These calculated values have been blurred a little, so none is exact

formula  symmetry  case  theory  result
bixbyite In2O3  No. 206  Ge–N defect pair (Ge_In–N_O)  approximate HSE06 hybrid DFT  binding energy (Ge_In^{•} + N_O′ ⇌ (Ge_In–N_O)^{×}, > 0 is attractive) 0.67 eV
α-quartz SiO2  -  B–K defect pair (B_Si–K_i)  approximate HSE06 hybrid DFT  binding energy (B_Si′ + K_i^{•} ⇌ (B_Si–K_i)^{×}, > 0 is attractive) 1.5 eV
rhombohedral LaAlO3  R-3c  F on O's site next to N on O's site  approximate HSE06 hybrid DFT  binding energy (neutral pair from neutral constituents, > 0 is attractive) 4.65 eV
ferroelectric orthorhombic HfO2  -  Al–N defect pair (Al_Hf–N_O)  approximate HSE06 hybrid DFT  binding energy (neutral pair from neutral constituents, > 0 is attractive) 1.67 eV